# A fitted model's guesses for real and hypothetical materials

We ran ML-r²SCAN+rVV10 with HSE06 band edges on orthorhombic In$_{4}$Se$_{3}$(010) on a hexagonal BN(0001) substrate and found that its valence band offset (In$_{4}$Se$_{3}$ relative to BN) is 2.04 eV.
When the interface between ScCo and AlN(000$\bar{1}$) is calculated with ML-r2SCAN meta-GGA, the specific interfacial energy is 1.90 J m-2.
We ran ML-r²SCAN+rVV10 on monolayer WS2 on Sb(0001) and found that its unrelaxed work of adhesion is 0.25 J m-2.
When the (11$\bar{2}$0) Cs2 Np2 S3 Se1 surface [P3m1, No. 156] is calculated with ML-r²SCAN+rVV10, the IP is 2.92 eV.
When the (211) Fe1 Mn1 Ta1 Ti1 surface [F$\bar{4}$3m, No. 216] is calculated with ML-RPBE, the RPBE ΔE$_{ads}$(*Cl) is -2.32 eV.
When the (100) Hf2 Ni1 surface [I4/mcm, No. 140] is calculated with ML-DFT (PBEsol), the surface energy σ is 2.25 J m-2.
We ran ML-r²SCAN with hybrid band edges on an a-Sn$_{0.5}$B$_{0.5}$O$_{0.7}$N$_{0.7}$/Si stack (remark: a learned potential made the glass; this method failed a lab check) and found that its electron tunneling barrier is 0.62 eV.
When a pair of Zn_Rh and Rh_Zn antisite defects in Rh2 Sc5 Zn4 [Pbam, No. 55] (charge: 0) is calculated with ML-r2SCAN meta-GGA, the formation energy of a pair of neighbouring anti-site defects is 0.61 eV.
We ran ML-r2SCAN meta-GGA on Ag1 Ga1 La1 [P$\bar{6}$m2, No. 187] and found that its bulk elastic modulus is 65 GPa.
We ran ML-r2SCAN meta-GGA on the Al host with Zr solute at T = 400 K and found that its Gibbs free energy of grain boundary segregation is -0.47 eV.
We ran ML-r²SCAN+rVV10 on the VSe$_{2}$–GeS monolayer interface and found that its unrelaxed work of adhesion is 0.33 J m-2.
We ran ML-r²SCAN+rVV10 with HSE06 band edges on rhombohedral RbSmSe$_{2}$(10$\bar{1}$4) on a cubic K$_{2}$Pt(110) substrate (remark: 4f levels left out) and found that its valence band offset (RbSmSe$_{2}$ relative to K$_{2}$Pt) is -0.52 eV.